Output of a DFT surrogate for known or invented materials

Calculations on the (112) surface of H22C13S2O5 (P-4m2) with ML-r²SCAN yield an ionization potential of 5.53 eV.

With ML-r²SCAN, we obtain for the (01-12) face of silver indium oxide (AgInO$_{2}$) (#166) an ionization potential of 5.54 eV.

With ML-r2SCAN+rVV10, we obtain for the (110) face of ordered ZrSe$_{1.5}$S$_{1.5}$ (#6) an ionization potential of 5.42 eV.

Calculations on the (10-10) face of Li$_{2}$Fe$_{3}$TaO$_{8}$ (#186) with ML-r2SCAN+U yield an ionization potential of 5.70 eV.

Calculations on the (010) face of Zn$_{5}$In$_{4}$Te$_{4}$S$_{7}$ (#44) with ML-r2SCAN+rVV10 yield an ionization potential of 5.85 eV.

Calculations on the (100) face of CsRu(CN)$_{3}$ (#225) with ML-r2SCAN+rVV10 yield an ionization potential of 5.26 eV.

Calculations on the (0001) face of H$_{2}$Si$_{2}$C$_{2}$S (#164) with ML-r2SCAN+rVV10 yield an ionization potential of 4.47 eV.

With ML-r²SCAN, we obtain for the (0001) face of Ca$_{2}$SF$_{2}$ (#164) an ionization potential of 5.32 eV.

With ML-r²SCAN, we obtain for the (011) face of calcium fluoride (CaF$_{2}$) (#62) an ionization potential of 8.51 eV.

Calculations on the (13-41) face of NaAgCl$_{2}$ (#166) with ML-r²SCAN yield an ionization potential of 6.12 eV.

With ML-r²SCAN, we obtain for the (001) surface of Ba2ErO3I (P4/nmm) (remark: 4f levels left out) an ionization potential of 6.55 eV.

With ML-r2SCAN+rVV10, we obtain for the (100) face of MgSn$_{4}$Se$_{5}$ (#87) an ionization potential of 4.35 eV.

Calculations on the (100) face of Cu(OH)Br (#2) with ML-r2SCAN+rVV10 yield an ionization potential of 6.29 eV.

Calculations on the (11-20) surface of Si2HCl (P3m1) with ML-r2SCAN+rVV10 yield an ionization potential of 5.59 eV.

Calculations on the (0001) face of Be$_{3}$MoN$_{4}$ (#189) with ML-r²SCAN yield an ionization potential of 5.58 eV.

Calculations on the (011) face of Ag$_{2}$MgSe$_{2}$ (#14) with ML-r2SCAN+rVV10 yield an ionization potential of 5.46 eV.